tantalum carbide (100)/1L platinum ditelluride by ML-r²SCAN+rVV10 -> unrelaxed work of separation 1.0 J/m²
iridium oxide (110)/1L tin diselenide by ML-r²SCAN+rVV10 -> unrelaxed work of separation 0.7 J/m²